ZnY3La2Si18 in P4mm, #99
functional: ML-r2SCAN
hydrostatic bulk modulus: 85 GPa